The numbers that follow are not calculations or measurements: all are machine-learned estimates of what the specified method would give. Some random noise has been added.

Q: What is the ML-estimated DFT-r2SCAN relaxed work of adhesion for CuPd (110) on β-YF3-type YF3 (001) with 9.2 atoms of H per square nanometre where the two meet (remark: not checked against measurements)? A: 0.3 J/m².
ML-estimated DFT-r2SCAN puts the work of separation (relaxed separated slabs minus the joined interface, per unit area, with the impurity on its preferred side) for Ir (111) on Al-terminated 312 MAX-type Ti3AlC2 (0001) with B at 0.44 monolayer coverage where the two meet (remark: not checked against measurements) at 3.84 J/m².
Applied to the Os (0001)/Co2Si-type Ni2Si (210) interface after the addition of 8.9 atoms of S per square nanometre (remark: this method has passed no lab check, and failed one on pairs that react), ML-estimated r2SCAN+rVV10 gives the work of separation after relaxation as 1.0 J/m².
Our ML-estimated r2SCAN+rVV10 estimate of the film-substrate work of separation (including relaxation, with the impurity remaining on the surface where it is more stable) for Rh (111)/rock salt-type VN (001) with 6.5 O atoms per square nanometre between film and substrate (remark: this method has passed no lab check, and failed one on pairs that react) is about 1.7 J/m².
System: the Cu (001)/WC-terminated ζ-Fe2N-type W2C (110) boundary decorated with C at 0.25 monolayer coverage (remark: not checked against measurements); functional: ML-estimated DFT-r2SCAN; relaxed separation work (lower of the values for leaving the impurity on the film or on the substrate): about 1.8 J/m².
The work of separation that ML-estimated r2SCAN+rVV10 assigns to the Sn (100)-on-W-terminated CuAl2-type W2B (001) interface carrying 1.25 ML of H (remark: this method has passed no lab check, and failed one on pairs that react) is 1.0 J/m².
This section concerns a layer of Ru (0001) on a substrate of rhombohedral perovskite-type LaAlO3 (10-10) with 0.46 ML of C sandwiched between them (remark: this method failed a lab check: a work of adhesion's change between two substrates), whose relaxed interfacial work of separation in ML-estimated r2SCAN+rVV10 is 1.68 J/m².
The ML-estimated DFT-r2SCAN value of the impurity-modified work of separation for RuAl (110) on rhombohedral perovskite-type LaAlO3 (10-14) with H at a coverage of 1/4 ML trapped beneath the film (remark: not checked against measurements) is 1.47 J/m².
This section concerns the interface between Ta (110) and rhombohedral trifluoride-type AlF3 (10-10) containing B impurities at 3.3e14 cm⁻² (remark: this method failed a lab check: a work of adhesion's change between two substrates), whose separation energy per unit area (after relaxation, impurity kept on the side that minimizes the energy) in ML-estimated r2SCAN+rVV10 is 0.9 J/m².
With exchange and correlation described by ML-estimated DFT-r2SCAN, the relaxed separation work for Cd (0001) deposited over O at 3/4 monolayer coverage on ZrO2 (111) (baddeleyite type) (remark: not checked against measurements) is 0.7 J/m².
